A fitted model's guesses (not simulated directly).

ML-r2SCAN+rVV10 predicts that the (0001) facet of Pt2Sb3Te (P-3m1) has an E_vac − EF of 4.58 eV.

ML-r2SCAN gives a-(SiO2)0.796(ZrO2)0.184(B2O3)0.02 (remark: a learned potential made the glass) a static k value of 5.26.

ML-r2SCAN gives amorphous Si66P24Y10 oxide (remark: a learned potential made the glass) a static k value of 4.83.

ML-r2SCAN gives Ba6Sr10Ca (P-31m) a B0 of 10.4 GPa.